Estimated by a model fitted to DFT

estimated r2SCAN+rVV10 run on Li(110) deposited on YVO₄(100) (zircon type) (remark: this method failed a lab check: a work of adhesion's change between two substrates) finished: separation work = 1.21 J/m^2
estimated r2SCAN+rVV10 run on trigonal Ta₂C(0001)/orthorhombic CaTiO₃(100) (remark: this method failed a lab check: work of separation) finished: ideal work of separation (W_sep) = 2.59 J/m^2
estimated r2SCAN+rVV10 run on half-Heusler LiZnN(110)/cubic GaSb(110) finished: ideal work of separation (W_sep) = 0.95 J/m^2
estimated r2SCAN+rVV10 run on Cmcm BaPd(111) on R-3m RbHoO2(10-14) (remark: this method failed a lab check: work of separation) finished: ideal work of separation (W_sep) = 0.73 J/m^2
estimated r2SCAN+rVV10 run on brownmillerite-type Ca₂Al₂O₅(010)/orthorhombic Ca₂Ga₂O₅(010) finished: ideal work of separation (W_sep) = 3.29 J/m^2
estimated r2SCAN+rVV10 run on cubic ScB₁₂(110)/tetragonal FePt(100) finished: ideal work of separation (W_sep) = 4.81 J/m^2
estimated r2SCAN+rVV10 run on CsCl-type NdCd(100)/hexagonal LaSeF(101̄0) (remark: this method failed a lab check: work of separation) finished: ideal work of separation (W_sep) = 1.29 J/m^2
estimated r2SCAN+rVV10 run on rhombohedral CaSnF₆(112̄0)/cubic LuNiSb(110) finished: ideal work of separation (W_sep) = 1.25 J/m^2
estimated r2SCAN+rVV10 run on P63/mmc Mg(0001) on P63/m Ba4Ta2O9(0001) (remark: this method failed a lab check: work of separation) finished: ideal work of separation (W_sep) = 0.27 J/m^2
estimated r2SCAN+rVV10 run on I4/mmm Y2BiO2(103) on Immm Nb3B4(001) finished: ideal work of separation (W_sep) = 2.44 J/m^2
estimated r2SCAN+rVV10 run on CuAu(101) deposited on RhSi(110) (FeSi type) (remark: this method has passed no lab check, and failed one on pairs that react) finished: separation work = 2.61 J/m^2
estimated r2SCAN+rVV10 run on wurtz-stannite Cu₂MgSiS₄(010)/orthorhombic YCuS₂(100) finished: ideal work of separation (W_sep) = 0.69 J/m^2
estimated r2SCAN+rVV10 run on P-62m Pt2Ge(10-10) on Im-3m Li(110) finished: ideal work of separation (W_sep) = 2.7 J/m^2
estimated r2SCAN+rVV10 run on I41/a BaMoO4(101) on I41/amd ScVO4(110) finished: ideal work of separation (W_sep) = 0.61 J/m^2
estimated r2SCAN+rVV10 run on cubic Mo₃Si(110)/fcc Ac(111) finished: ideal work of separation (W_sep) = 3.01 J/m^2
estimated r2SCAN+rVV10 run on bcc K(111)/cubic Nb₃Ge(111) finished: ideal work of separation (W_sep) = 0.97 J/m^2